Estimated by a model fitted to DFT

surrogate r²SCAN+rVV10 run on Fm-3m NiSi2(111) on R-3m Ba3As2O8(0001) (remark: this method failed a lab check: work of separation) finished: work of separation W_sep = 0.38 J m⁻²
surrogate r²SCAN+rVV10 run on MgCl₂ (0001) on a Li₂CN₂ (101) substrate finished: work of separation W_sep = 0.23 J m⁻²